Properties predicted by machine learning for possibly hypothetical materials (not simulated directly).

| Crystal | Theory | Remark | Ideal work of separation (W_sep) [J m-2] |
|---|---|---|---|
| tetragonal BaNb7O9(001) on top of rhombohedral BiAlO3(11-20) | ML-r2SCAN+rVV10 | this method failed a lab check | 1.68 |